## amorphous titanium hafnium lanthanum oxide (Hf/(Ti+Hf+La) = 0.35, La/(Ti+Hf+La) = 0.15)
ML-r2SCAN+rVV10 results
remark: a learned potential made the glass
material density: 6.33 g/cm3

## amorphous silicon lanthanum oxide (La/(Si+La) = 0.15)
ML-r2SCAN results
remark: a learned potential made the glass
predicted electronic gap counting tail states: 4.58 eV

## Sc6Cu2Ni34Hg3Mo2 in P-3m1
ML-PBEsol results
bulk modulus B0: 184 GPa

## Ir2Ga2Sb in I4/mmm
ML-r2SCAN results
plasma energy ħω_p: 5.39 eV

## Ge impurity in Cu at T = 900 K
ML-r2SCAN results
free energy change per solute atom on segregation from the bulk to grain boundaries: -0.37 eV

## ScSbSe in P4/nmm
ML-r2SCAN+rVV10 results
formation energy: -1.26 eV atom⁻¹

## NpNb2Cl4F2 in P1
ML-HSE06 results
predicted electronic band gap: 1.29 eV

## C in P63/mmc, Cr as a dilute alloying solute
ML-r2SCAN+rVV10 results
heat of solution with respect to the pure elemental solute: 5.00 eV

## Bi impurity in Cu at T = 850 K
ML-r2SCAN results
free energy change per solute atom on segregation from the bulk to grain boundaries: -1.01 eV

## ordered NiGe0.75Si0.25 in P21/m, neutral Si-site vacancy, Si-rich growth conditions
ML-r2SCAN results
formation energy: 1.85 eV

## LaTl in Pm-3m
ML-r2SCAN results
predicted electronic band gap: 0.00 eV

## silver(001)/rock salt-structured lithium chloride (110)
ML-r2SCAN+rVV10 with HSE06 band edges results
barrier height ΦBn: 3.73 eV

## Sc3Ru3GeSn2 in P-62m, (10-10)-oriented surface
ML-r2SCAN results
surface energy: 1.73 J/m²

## PdGa/cadmium telluride (001) metal-semiconductor junction
ML-r2SCAN with HSE06 band edges results
remark: this method failed a lab check
barrier height ΦBn: 0.39 eV

## YRh3 in Pm-3m, (111) surface
ML-PBEsol results
work function: 3.98 eV

## Cu3Au(111)/Ta-terminated ε-Fe2N-structured ditantalum nitride (0001)
ML-r2SCAN+rVV10 results
remark: this method failed a lab check
work of separation: 4.28 J/m²